Surrogate-model predictions

surrogate r2SCAN+rVV10 predicts that Fe(110) on Ta2B(101) (CuAl2 structure) (remark: this method has passed no lab check, and failed one on pairs that react) has an interface separation energy of 4.78 J/m².
surrogate r2SCAN+rVV10 gives Pm-3m PaIr3(100) on F-43m AlSb(100) (remark: this method failed a lab check: work of separation) a work of separation per unit area of 3.65 J/m².
surrogate r2SCAN+rVV10 predicts that P-6m2 WN(10-10) on C2 Ni5Ge3(100) has a work of separation per unit area of 2.38 J/m².
surrogate r2SCAN+rVV10 predicts that nickel nitride (0001) [P6₃22] on a SrSn(111) [Cmcm] substrate has a work of separation per unit area of 2.34 J/m².
surrogate r2SCAN+rVV10 gives ZrRu(110) [Pm3̄m] on a sodium sulfide (111) [Fm3̄m] substrate (remark: this method failed a lab check: work of separation) a work of separation per unit area of 0.67 J/m².
surrogate r2SCAN+rVV10 predicts that Zr₅Te₄(110) [I4/m] on a silver gallium sulfide (110) [I4̄2d] substrate (remark: this method failed a lab check: work of separation) has a work of separation per unit area of 0.66 J/m².
surrogate r2SCAN+rVV10 gives aluminum(110) [Fm3̄m] on a TiAlN₂(001) [P4/mmm] [rock salt (100)] substrate a work of separation per unit area of 1.39 J/m².
surrogate r2SCAN+rVV10 predicts that I4/mmm TiGa3(112) on Pm-3m Ca3BiN(110) (remark: this method failed a lab check: work of separation) has a work of separation per unit area of 1.06 J/m².
surrogate r2SCAN+rVV10 predicts that F-43m GaSb(110) on Pmn21 Cu2ZnSiS4(010) has a work of separation per unit area of 0.56 J/m².
surrogate r2SCAN+rVV10 predicts that C2/m TiO(001) on P213 RuSi(100) (remark: this method failed a lab check: work of separation) has a work of separation per unit area of 2.77 J/m².
surrogate r2SCAN+rVV10 predicts that P-6m2 ZrTe(11-20) on C2/c ZrMo2O8(20-1) (remark: this method failed a lab check: work of separation) has a work of separation per unit area of 1.83 J/m².
surrogate r2SCAN+rVV10 gives iron carbide (110) [Pnma] on a MnPd(110) [P4/mmm] substrate a work of separation per unit area of 3.37 J/m².
surrogate r2SCAN+rVV10 gives Al₅C₃N(0001) [P6₃/mmc] on a magnesium aluminate (111) [Fd3̄m] substrate a work of separation per unit area of 2 J/m².
surrogate r2SCAN+rVV10 predicts that titanium diantimonide (101) [I4/mcm] on a cadmium telluride (110) [F4̄3m] substrate (remark: this method failed a lab check: work of separation) has a work of separation per unit area of 0.7 J/m².
surrogate r2SCAN+rVV10 predicts that scandium monoselenide (100) [Fm3̄m] on a zirconium(0001) [P6₃/mmc] substrate has a work of separation per unit area of 2.16 J/m².
surrogate r2SCAN+rVV10 predicts that platinum(111) [Fm3̄m] on a nickel(100) [Fm3̄m] substrate has a work of separation per unit area of 4.94 J/m².
surrogate r2SCAN+rVV10 predicts that Mo₅Ge₃(110) [I4/mcm] on a Pt₂Ge(101̄0) [P6̄2m] substrate has a work of separation per unit area of 3.76 J/m².
surrogate r2SCAN+rVV10 gives zirconium(101̄1) [P6₃/mmc] on a tantalum diboride (101̄2) [P6/mmm] substrate a work of separation per unit area of 5.2 J/m².
surrogate r2SCAN+rVV10 predicts that Fm-3m BaSe(100) on Pm-3m Ca3PN(100) has a work of separation per unit area of 0.77 J/m².
surrogate r2SCAN+rVV10 predicts that Sr₂Nb₅O₉(001) [P4/mmm] on a ScNi₂(100) [Fd3̄m] substrate has a work of separation per unit area of 2.71 J/m².
surrogate r2SCAN+rVV10 predicts that molybdenum(100) [Im3̄m] on a calcium cyanamide (112̄0) [R3̄m] substrate (remark: this method failed a lab check: work of separation) has a work of separation per unit area of 1.55 J/m².
surrogate r2SCAN+rVV10 predicts that zirconium(0001) [P6₃/mmc] on a sodium iodide (110) [Fm3̄m] substrate (remark: this method failed a lab check: work of separation) has a work of separation per unit area of 0.77 J/m².
surrogate r2SCAN+rVV10 gives diniobium carbide (011) [Pnma] on an AlInN₂(100) [Pmc2₁] [wurtzite (11-20)] substrate (remark: this method failed a lab check: work of separation) a work of separation per unit area of 2.85 J/m².
surrogate r2SCAN+rVV10 gives iron diarsenide (010) [Pnnm] on a titanium dioxide (101) [I4₁/amd] substrate a work of separation per unit area of 0.49 J/m².